Machine-learning estimates, not calculations

compound & theory & remark & work per unit area to separate the interface into two free surfaces [J m⁻²] \\
\hline
Nb$_{5}$Te$_{4}$(110)/FeSe$_{2}$(010) junction & estimated r²SCAN+rVV10 & this method failed a lab check: work of separation & 0.62 \\
MgMoO$_{4}$(110)/RbDyO$_{2}$(10$\bar{1}$1) junction & estimated r²SCAN+rVV10 & - & 0.58 \\